Estimates, from a fitted model

For each compound: ML-estimated volume modulus [gigapascals]; ML-estimated enthalpy of formation [eV/atom]; ML-estimated highest zone-centre phonon frequency [cm⁻¹]; ML-estimated melting point [K]
F7Mg2NaSr, 71 -3.81 569 1264
CoSi(OH)6, 63 -1.53 3267 722
Rh(OsGe3)4, 166 -0.16 290 1427
Y1.6Ho0.4Pb2O7 [#227], 163 -2.35 690 1817
Al2Ni, 122 -0.47 328 1486
Tb3PO7, 148 -3.62 1016 2174
Cr3OSn, 123 -0.66 459 1451
Ag0.1Pd0.9La2, 47.1 -0.55 139 1036
Li3.12As0.15P0.85O4, 67 -2.62 1133 1359
CuTe2C [P21/c], 29.0 0.31 903 797
GdGePd [#194], 106 -1.00 219 1699
Sr2NbWO6, 170 -2.89 792 2210
AsHfS, 122 -1.31 325 1837
YbSi2Pt2, 158 -1.02 409 1810
AlBCr2, 176 -0.30 731 1731
Co5.62Mo7.38, 259 -0.03 332 1641